Crystal & Space group & System & Method & Remark & Result \\
\hline
GeSi2 & P6/mmm & - & ML-r2SCAN meta-GGA & - & average linear thermal expansivity at T = 300 K 4.5 ppm/K \\
Al₃Pt₂Sr₂ & C2/m, No. 12 & - & ML-r2SCAN meta-GGA & - & plasma frequency 3.92 eV \\
PtKSi & P6₃/mmc, No. 194 & - & ML-r2SCAN meta-GGA & without LO-TO splitting & highest phonon wavenumber at q = 0 (without LO–TO splitting) 416 cm^-1 \\
LaPt₅ on AlN(000-1) & - & - & ML-r2SCAN with HSE06 band edges & this method failed a lab check & electron injection barrier 3.62 eV \\
Ga₃Ba₅ & I4/mcm, No. 140 & pair of Ga_Ba and Ba_Ga antisite defects, charge: 0 & ML-r2SCAN meta-GGA & - & site-exchange energy for two neighboring atoms 1.75 eV \\
TiFeSi & P4/nmm & - & ML-r2SCAN meta-GGA & - & plasma frequency 2.98 eV \\
ZnₓCd₁₋ₓTe (x = 0.3125)–Zn₀.₁₈₇₅Cd₀.₅Mg₀.₃₁₂₅Te heterointerface grown on CdTe(110) & - & - & ML-HSE06+SOC & this method failed a lab check & CBM of Zn₀.₁₈₇₅Cd₀.₅Mg₀.₃₁₂₅Te relative to Zn₀.₃₁₂₅Cd₀.₆₈₇₅Te 0.26 eV \\
Ru & P6₃/mmc, No. 194 & isolated W impurity & ML-r2SCAN meta-GGA & - & dissolution energy from the elemental solute -0.19 eV \\
Cu₂CoAlF₁₂ & C2/m, No. 12 & - & ML-HSE06 hybrid DFT & - & high-frequency dielectric constant 3.05 \\
Ti(0001) on Mo-ended MoB2(0001) (rhombohedral MoB2 structure) & - & - & ML-r2SCAN+rVV10 & this method failed a lab check & work of interfacial separation per unit area 5.42 J/m2 \\
amorphous TaTeYON (17.6 at.% Ta, 11.5 at.% Te, 6.8 at.% Y, 38.5 at.% O and 25.7 at.% N) & - & - & an ML model of a learned potential & - & specific mass 6.09 g/cm^3 \\
amorphous Zr70Mg30 oxide & - & - & ML-r2SCAN with HSE06's shift & a learned potential made the glass; this method failed a lab check & estimated Eg (Tauc) 5.25 eV \\